A fitted model's guesses for materials that may not exist (not first-principles results):

When hexagonal MgNiZn4 (#191) is calculated with ML-r²SCAN, the K_0 is 94 GPa.
We ran ML-GGA-PBEsol on monoclinic CdLa5N6 (#12) and found that its K_0 is 125 GPa.
We ran ML-GGA-PBEsol on hexagonal TiInB (#187) and found that its K_0 is 115 GPa.
We ran ML-r²SCAN on monoclinic NaMnF5 (#15) and found that its K_0 is 37.4 GPa.
We ran ML-r²SCAN on trigonal Y2Fe3Si6 (#164) and found that its K_0 is 124 GPa.
We ran ML-r²SCAN on monoclinic BaLa8Ir4 (#12) and found that its K_0 is 28.1 GPa.
We ran ML-r²SCAN on tetragonal CaLaAg4As4 (#123) and found that its K_0 is 74 GPa.
When Cs4In2Te5 (P-1) is calculated with ML-r2SCAN+rVV10, the K_0 is 13.2 GPa.